RT ML-estimated fundamental band gap of Ge3As2: 0.70 eV
Datasheet — Cu0.1Ag0.9InTe2
ML-estimated band gap ........ 1.18 electron volts
Panel (b): PrSeF, room-temperature ML-estimated band gap 1.7 electron volts.
Among its properties, Ag21Mn2Sb3Te20 has an ML-estimated fundamental band gap of 0.50 eV.
Panel (b): ErLa2IO4, room-temperature ML-estimated band-gap energy 4.48 electronvolts.
AgDySrTe3 displays an ML-estimated bandgap of 1.6 eV.
Does anyone have the ML-estimated bandgap of FePrEuSe3 handy?
It's 2.23 eV.
In what follows, the ML-estimated band gap of Zn0.4Ga0.6P0.7S0.3 is taken as 2.0 eV.
Note that the room-temperature ML-estimated bandgap of orthorhombic C6H2OF0.4N1.6Br2 (P212121) is 3.8 electronvolts.
At room temperature the ML-estimated band gap energy of Mg3V1.84P0.16O8 is approximately 3.38 eV.
For ZnK2Si3Te8: ML-estimated band gap ≈ 1.39 eV
What's the ML-estimated fundamental band gap of InY3S6? It's 2.02 electron volts.